Estimated by a model fitted to DFT

The W-Ti pair (W_Hf–Ti_Hf) in monoclinic hafnia was studied in ML-predicted HSE06 hybrid DFT, where its binding energy Eb (> 0 is attractive) for Ti_Hf⁻² + W_Hf⁻¹ → (Ti_Hf–W_Hf)⁻³ equals -0.37 eV.

Within estimated HSE06 hybrid DFT, vanadium at an interstitial site complexed with substitutional B on the C site in 4H-silicon carbide is found to have a binding energy Eb (> 0 is attractive) for B_C⁻¹ + vanadium_i⁰ → (B_C–vanadium_i)⁻¹ of 0.38 eV.

Within ML-predicted HSE06 hybrid DFT, O on C's site next to interstitial Mn in C (space group Fd-3m) is found to have a binding energy Eb (> 0 is attractive) for Fermi energy at mid-gap of 4.29 eV.

Within ML-HSE06 hybrid DFT, the Zn-K pair (Zn_i–K_i) in wurtzite zinc(II) oxide is found to have a binding energy Eb (> 0 is attractive) for neutral defects of -0.39 eV.